Approximate values from a learned model (not first-principles results).

1. orthorhombic CuLa₃O₂S₃ (Pnma): ML-r2SCAN electronic permittivity 6.79
2. orthorhombic CaGeS₂ (Pmc2₁): ML-r²SCAN and r²SCAN+rVV10 electronic permittivity 9.9
3. monoclinic Sn₁₆Se₃S₄O₉ (P2₁/c): ML-r2SCAN electronic permittivity by r2SCAN 9.0
4. monoclinic KCl₂ (P2₁/m): ML-r2SCAN electronic permittivity by r2SCAN 2.88
5. orthorhombic Nd₇BiO₁₂ (I2₁2₁2₁): ML-r2SCAN electronic permittivity 4.27
6. triclinic AlAg₂BO₄ (P1̄): ML-HSE06 electronic permittivity 3.89
7. triclinic Ca₃B₈Sb₄O₂₃ (P1): ML-r2SCAN electronic permittivity 3.30
8. monoclinic VLaF₅ (C2/c): ML-HSE06 electronic permittivity 2.21
9. rhombohedral AcKAs₂P₂O₁₂ (R3): ML-HSE06 electronic permittivity 2.78
10. tetragonal strontium nickel molybdate (I4/mmm): ML-HSE06 electronic permittivity 4.73
11. rhombohedral Cu₂CrCa₄TeO₁₂ (R3̄m): ML-r²SCAN and HSE06 electronic permittivity 5.10
12. monoclinic Sn₂Zn₃GeS₆ (P2/c): ML-r²SCAN and r²SCAN+rVV10 electronic permittivity 9.1
13. Gd3HgAlS7 (P63): ML-r²SCAN and HSE06 electronic permittivity 6.45
14. trigonal lanthanum oxysulphide (P3̄m1): ML-r2SCAN electronic permittivity 4.80
15. LiCa4Ga3N6 (Im-3m): ML-r2SCAN electronic permittivity 5.73
16. monoclinic TiSnO₄ (C2/c): ML-r2SCAN electronic permittivity 5.14
17. Ni2MnVO6 (P21/c): ML-HSE06 electronic permittivity 7.06
18. monoclinic GaRbTe₂ (C2/c): ML-r²SCAN+rVV10 and HSE06 electronic permittivity 5.47
19. KAsClF3 (P-1): ML-r2SCAN electronic permittivity 2.43
20. HgAl2Te4 (I-4): ML-r2SCAN electronic permittivity by r2SCAN 8.2
21. Li2PdO2 (Immm): ML-HSE06 electronic permittivity 4.29
22. Ga3Se4 (P-3m1): ML-r²SCAN and r²SCAN+rVV10 electronic permittivity 6.87
23. rhombohedral TiPbRbCsO₄ (R3): ML-r2SCAN electronic permittivity by r2SCAN 3.30
24. rhombohedral RuSmS₃ (R3c): ML-HSE06, on the structure from r²SCAN+U electronic permittivity 12.0